# Machine-learning estimates for materials that may not exist

The sodium vacancy in NaLaSn (#216) was studied in ML-HSE06 (remark: further charges may be stable), where its (0/1+) charge transition level above the VBM equals 0.05 eV.
Within ML-r²SCAN with HSE06 band edges, aluminum at the zinc position in Zn2MoO4(TeO3) (#4) (remark: further charges may be stable) is found to have a (0/1+) charge transition level above the VBM of 3.79 eV.
Within ML-r²SCAN with HSE06 band edges, the arsenic vacancy in α-Cu2As2O7 (remark: further charges may be stable) is found to have a (0/1+) charge transition level above the VBM of 1.31 eV.
Fluorine at the oxygen position in SrGa2O4 (#14) was studied in ML-HSE06 (remark: further charges may be stable), where its (0/1+) charge transition level above the VBM equals 4.11 eV.
Carbon at the nitrogen position in BaMg3TiN4 (#88) was studied in ML-DD-RSH-CAM (remark: further charges may be stable), where its (0/1+) charge transition level above the VBM equals 0.91 eV.
Within ML-r²SCAN with HSE06 band edges, hydrogen in an interstitial position in Lu(SeO3)F (#11) (remark: further charges may be stable) is found to have a (0/1+) charge transition level above the VBM of 2.84 eV.
Within ML-r²SCAN with HSE06 band edges, Zr on Er's site in ErPO4 (I41/amd) (remark: further charges may be stable; 4f levels left out) is found to have a (0/1+) charge transition level above the VBM of 5.18 eV.
Scandium at the calcium position in Ca6GaN5 (#193) was studied in ML-HSE06 (remark: further charges may be stable), where its (0/1+) charge transition level above the VBM equals 1.60 eV.
Within ML-r²SCAN with HSE06 band edges, antisite tantalum on the gallium sublattice in Zn2GaTaO6 (#2) (remark: further charges may be stable) is found to have a (0/1+) charge transition level above the VBM of 4.41 eV.
Titanium at the aluminum position in Cu3Al3Po4Se2 (#5) was studied in ML-r²SCAN+rVV10 with HSE06 band edges (remark: further charges may be stable), where its (0/1+) charge transition level above the VBM equals 0.32 eV.
Within ML-HSE06, interstitial H in YMoN3 (P21/m) (remark: further charges may be stable) is found to have a (0/1+) charge transition level above the VBM of 2.17 eV.
Within ML-HSE06, magnesium at the cadmium position in AgCdInSe3 (#8) (remark: further charges may be stable) is found to have a (0/1+) charge transition level above the VBM of 0.01 eV.
Within ML-HSE06, antisite molybdenum on the scandium sublattice in RbScMo2O8 (#164) (remark: further charges may be stable) is found to have a (0/1+) charge transition level above the VBM of 3.08 eV.
Within ML-DD-RSH-CAM, the phosphorus vacancy in In7SbP8 (#216) (remark: further charges may be stable) is found to have a (0/1+) charge transition level above the VBM of 0.70 eV.
Antisite selenium on the boron sublattice in CdBSe2 (#122) was studied in ML-HSE06 (remark: further charges may be stable), where its (0/1+) charge transition level above the VBM equals 0.70 eV.
Within ML-HSE06, lead at the gallium position in Cs3Ga2Br9 (#164) (remark: further charges may be stable) is found to have a (0/1+) charge transition level above the VBM of 1.00 eV.
The copper vacancy in LiCuIn2S4 (#82) was studied in ML-DD-RSH-CAM (remark: further charges may be stable), where its (0/1+) charge transition level above the VBM equals 0.38 eV.
Within ML-HSE06, gold at the zinc position in ZnAl10O16 (#160) (remark: further charges may be stable) is found to have a (0/1+) charge transition level above the VBM of 1.91 eV.
Within ML-HSE06, vanadium at the tantalum position in NaCaTiTaO6 (#4) (remark: further charges may be stable) is found to have a (0/1+) charge transition level above the VBM of 0.98 eV.
Within ML-HSE06, Li on Nb's site in Li8VNb7O24 (R3) (remark: further charges may be stable) is found to have a (0/1+) charge transition level above the VBM of 1.69 eV.
Interstitial sulfur in KAgGeS3 (#7) was studied in ML-r²SCAN with HSE06 band edges (remark: further charges may be stable), where its (0/1+) charge transition level above the VBM equals 0.42 eV.
Chlorine at the oxygen position in BiB3O6 (#14) was studied in ML-r²SCAN with HSE06 band edges (remark: further charges may be stable), where its (0/1+) charge transition level above the VBM equals 4.05 eV.
N on S's site in SiS2 (I-42d) was studied in ML-DD-RSH-CAM (remark: further charges may be stable), where its (0/1+) charge transition level above the VBM equals 0.66 eV.
Sb on O's site in YBS3O12 (C2/c) was studied in ML-r²SCAN with HSE06 band edges (remark: further charges may be stable), where its (0/1+) charge transition level above the VBM equals 3.43 eV.
Within ML-DD-RSH-CAM, sulfur at the oxygen position in Mg(OH)Br (#62) (remark: further charges may be stable) is found to have a (0/1+) charge transition level above the VBM of 2.10 eV.
Ho on Cd's site in Cu2CdGeSe4 (I-42m) was studied in ML-r²SCAN with HSE06 band edges (remark: further charges may be stable; 4f levels left out), where its (0/1+) charge transition level above the VBM equals 0.85 eV.
Antisite tellurium on the germanium sublattice in GeTe2 (#14) was studied in ML-DD-RSH-CAM (remark: further charges may be stable), where its (0/1+) charge transition level above the VBM equals 0.48 eV.
Within ML-r²SCAN with HSE06 band edges, silver in an interstitial position in Aurivillius-phase SrBi2Nb2O9 (#36) (remark: further charges may be stable) is found to have a (0/1+) charge transition level above the VBM of 3.34 eV.
La on Fe's site in FeAl7O12 (R-3) was studied in ML-r²SCAN with HSE06 band edges (remark: further charges may be stable), where its (0/1+) charge transition level above the VBM equals 1.13 eV.
Sulfur at the fluorine position in KCaF3 (#194) was studied in ML-r²SCAN with HSE06 band edges (remark: further charges may be stable), where its (0/1+) charge transition level above the VBM equals 3.23 eV.
Within ML-HSE06, silicon at the phosphorus position in PdP2 (#15) (remark: further charges may be stable) is found to have a (0/1+) charge transition level above the VBM of 0.09 eV.
Interstitial H in Na2Se (Fm-3m) was studied in ML-DD-RSH-CAM (remark: further charges may be stable), where its (0/1+) charge transition level above the VBM equals 2.78 eV.